{"formula": "K7Ag2As3", "sg": "Cc", "xc": "ML-GW (G0W0@r2SCAN)", "estimated band gap [eV]": 1.7}
{"formula": "TiGa3/ZnS(001)", "xc": "ML-r2SCAN with HSE06 band edges", "remark": "this method failed a lab check", "electron barrier [eV]": 1.1}
{"formula": "Cs4HgAs2", "sg": "R-3m", "case": "Mg on Hg's site", "xc": "ML-r2SCAN+rVV10 with HSE06 band edges", "remark": "further charges may be stable", "transition level above valence band (0/-1) [eV]": 1.2}
{"formula": "ordered Ba2PaSe1.5S1.5N", "sg": "P4mm", "xc": "ML-r2SCAN", "hole mass [m_e]": 1.0}
{"formula": "(111)-oriented I3GaH surface", "sg": "Pm-3m", "xc": "ML-r2SCAN", "surface energy [J/m2]": 0.0}
{"formula": "Zr5CuZn3", "sg": "C2/m", "xc": "ML-r2SCAN", "estimated band gap [eV]": 0.0}
{"formula": "(112)-oriented ordered In0.5Ga0.5As surface", "sg": "P-4m2", "xc": "an ML model of the study of adsorption in HSE06 (starting from r2SCAN's structures)", "adsorption energy of H by HSE06 [eV]": 0.6}
{"formula": "(102)-oriented Sc3AlC3 surface", "sg": "Pmma", "xc": "ML-r2SCAN+D4", "work function [eV]": 3.2}
{"formula": "Rb2NiAgO4", "sg": "Amm2", "xc": "ML-r2SCAN", "bulk modulus [GPa]": 34}
{"formula": "amorphous Ge35As6Te59", "xc": "ML-r2SCAN+D3", "remark": "a learned potential made the glass", "estimated gap without tail states [eV]": 0.9}
{"formula": "ordered BaGe2Te1.5Se3.5", "sg": "Cc", "xc": "ML-HSE06 with spin-orbit coupling where it matters, averaged at 300 K, over all directions", "mean hole mass in HSE06 [mₑ]": 1.3}
{"formula": "amorphous 93GeO2–7TiO2 (mol%)", "xc": "ML-r2SCAN+rVV10", "remark": "a learned potential made the glass", "density [g/cm³]": 3.6}
{"formula": "Cd3Cu2Si3Ag4Se12", "sg": "I-42m", "xc": "ML-HSE06", "estimated band gap [eV]": 1.4}
{"formula": "La6US12", "sg": "R-3", "case": "(02-21) surface", "xc": "ML-r2SCAN+rVV10", "surface energy [J/m2]": 0.7}
{"formula": "a-Al0.6Si0.28Ti0.12O1.528N0.115", "xc": "ML-HSE06", "remark": "a learned potential made the glass", "estimated gap with tail states [eV]": 3.9}
{"formula": "amorphous 68.3ZrO2–22La2O3–9.8TeO2 (mol%)", "xc": "ML-r2SCAN+rVV10", "remark": "a learned potential made the glass", "formation energy [eV/atom]": -3.5}